luzonite-type Ga3InAs4, magnesium substituting for indium, defect formation energy minimized over growth conditions | ML-r2SCAN+rVV10 with HSE06 band edges (remark: further charges may be stable) | ΔHf (EF = E_VBM + Eg/2) 0.4 eV
garnet-type Tm2Sr3Ge3O12 | ML-DFT (r2SCAN) | ε∞ 3.4